Output of a DFT surrogate for possibly hypothetical materials (not first-principles results).

At the ML-r2SCAN+rVV10 level, Pt3Sn(111) on an YF3(001) substrate (remark: this method failed a lab check) shows an effective work of adhesion min(W_sep, 2γ_metal) of 0.64 J/m2.
According to ML-r2SCAN+rVV10, Ru(0001) on a Pd2Si(0001) substrate (remark: this method failed a lab check) has an effective work of adhesion min(W_sep, 2γ_metal) of 3.61 J/m2.
According to ML-r2SCAN+rVV10, Nb(110) on a ZnGa2O4(001) substrate (remark: this method failed a lab check) has an effective work of adhesion min(W_sep, 2γ_metal) of 2.08 J/m2.
At the ML-r2SCAN+rVV10 level, Ni(111) on a CeO2(110) substrate (remark: this method failed a lab check) shows an effective work of adhesion min(W_sep, 2γ_metal) of 1.72 J/m2.
According to ML-r2SCAN+rVV10, Rh(111) on an O-terminated PdCoO2(0001) substrate (remark: this method failed a lab check) has an effective work of adhesion min(W_sep, 2γ_metal) of 3.18 J/m2.
According to ML-r2SCAN+rVV10, In(101) on a SnO2(101) substrate (remark: this method failed a lab check) has an effective work of adhesion min(W_sep, 2γ_metal) of 1.04 J/m2.
At the ML-r2SCAN+rVV10 level, Au(111) on a TeO2(100) substrate (remark: this method failed a lab check) shows an effective work of adhesion min(W_sep, 2γ_metal) of 0.449 J/m2.
According to ML-r2SCAN+rVV10, Pt(001) on a Ta-terminated tungsten carbide-structured TaN(0001) substrate (remark: this method failed a lab check) has an effective work of adhesion min(W_sep, 2γ_metal) of 4.90 J/m2.
According to ML-r2SCAN+rVV10, Ir(111) on a W-terminated W2B(001) substrate (remark: this method failed a lab check) has an effective work of adhesion min(W_sep, 2γ_metal) of 6.2 J/m2.
At the ML-r2SCAN+rVV10 level, Hf(0001) on a B2O3(01−11) substrate (remark: this method failed a lab check) shows an effective work of adhesion min(W_sep, 2γ_metal) of 1.10 J/m2.
At the ML-r2SCAN+rVV10 level, Ga(010) on W2B(101) (CuAl2 structure) (remark: this method failed a lab check) shows an effective work of adhesion min(W_sep, 2γ_metal) of 2.66 J/m2.
According to ML-r2SCAN+rVV10, Rh(111) on a ZrSi(111) substrate (remark: this method failed a lab check) has an effective work of adhesion min(W_sep, 2γ_metal) of 4.72 J/m2.
According to ML-r2SCAN+rVV10, Tl(0001) on a BaO-terminated BaZrO3(001) substrate (remark: this method failed a lab check) has an effective work of adhesion min(W_sep, 2γ_metal) of 0.52 J/m2.
According to ML-r2SCAN+rVV10, V(110) on an OsB2(110) substrate (remark: this method failed a lab check) has an effective work of adhesion min(W_sep, 2γ_metal) of 5.6 J/m2.
According to ML-r2SCAN+rVV10, NiAl(110) on a C49-structured TiSi2(001) substrate (remark: this method failed a lab check) has an effective work of adhesion min(W_sep, 2γ_metal) of 2.84 J/m2.
At the ML-r2SCAN+rVV10 level, Mg(0001) on a rock salt-structured TaN(001) substrate (remark: this method failed a lab check) shows an effective work of adhesion min(W_sep, 2γ_metal) of 1.30 J/m2.
According to ML-r2SCAN+rVV10, CuZn(110) on a Ti-terminated Ti2SnC(0001) substrate (remark: this method failed a lab check) has an effective work of adhesion min(W_sep, 2γ_metal) of 3.21 J/m2.
At the ML-r2SCAN+rVV10 level, La(111) on Si-ended RuSi(111) (caesium chloride structure) (remark: this method failed a lab check) shows an effective work of adhesion min(W_sep, 2γ_metal) of 1.69 J/m2.
At the ML-r2SCAN+rVV10 level, Na(110) on a B-terminated W2B(001) substrate (remark: this method failed a lab check) shows an effective work of adhesion min(W_sep, 2γ_metal) of 0.54 J/m2.
At the ML-r2SCAN+rVV10 level, Ni(001) on PtSi(210) (MnP structure) (remark: this method failed a lab check) shows an effective work of adhesion min(W_sep, 2γ_metal) of 3.62 J/m2.
According to ML-r2SCAN+rVV10, Tl(0001) on TiSi2(010) (C49 structure) (remark: this method failed a lab check) has an effective work of adhesion min(W_sep, 2γ_metal) of 0.93 J/m2.
According to ML-r2SCAN+rVV10, Rh(001) on C(001) (diamond structure) (remark: this method failed a lab check) has an effective work of adhesion min(W_sep, 2γ_metal) of 4.44 J/m2.
According to ML-r2SCAN+rVV10, Sc(0001) on a KCl(110) substrate (remark: this method failed a lab check) has an effective work of adhesion min(W_sep, 2γ_metal) of 0.61 J/m2.
At the ML-r2SCAN+rVV10 level, Ga(010) on an Al-terminated LiAlO2(101) substrate (remark: this method failed a lab check) shows an effective work of adhesion min(W_sep, 2γ_metal) of 1.16 J/m2.
According to ML-r2SCAN+rVV10, Ir(001) on a ZnTiO3(0001) substrate (remark: this method failed a lab check) has an effective work of adhesion min(W_sep, 2γ_metal) of 1.39 J/m2.
According to ML-r2SCAN+rVV10, Re(0001) on a WB(110) substrate (remark: this method failed a lab check) has an effective work of adhesion min(W_sep, 2γ_metal) of 4.83 J/m2.
At the ML-r2SCAN+rVV10 level, Ag(111) on a Ta2Si(101) substrate (remark: this method failed a lab check) shows an effective work of adhesion min(W_sep, 2γ_metal) of 2.52 J/m2.
According to ML-r2SCAN+rVV10, Tl(0001) on a BaSO4(001) substrate (remark: this method failed a lab check) has an effective work of adhesion min(W_sep, 2γ_metal) of 0.319 J/m2.
According to ML-r2SCAN+rVV10, Pb(111) on a Ti-terminated Ti3AlC2(0001) substrate (remark: this method failed a lab check) has an effective work of adhesion min(W_sep, 2γ_metal) of 0.94 J/m2.
According to ML-r2SCAN+rVV10, Bi(0001) on a MoSi-terminated Mo3Si(001) substrate (remark: this method failed a lab check) has an effective work of adhesion min(W_sep, 2γ_metal) of 0.61 J/m2.
According to ML-r2SCAN+rVV10, CuAu(101) on a LiTaO3(11−20) substrate (remark: this method failed a lab check) has an effective work of adhesion min(W_sep, 2γ_metal) of 0.92 J/m2.
According to ML-r2SCAN+rVV10, TiN(001) on LaAlO3(10−10) (rhombohedral perovskite structure) (remark: this method failed a lab check) has an effective work of adhesion min(W_sep, 2γ_metal) of 0.93 J/m2.